formula	symmetry	theory	effective mass of a hole (m*h) [mₑ]
monoclinic Cs2BaPb2S4	C2/m	ML-r²SCAN+rVV10	1.18
rhombohedral Tl3RbK4Cl8	R-3m	ML-r²SCAN+rVV10	3.6
Sr2NF	Fd-3m	ML-r2SCAN	9.8
monoclinic C15H12N2O2	P2_1	ML-r2SCAN	8.9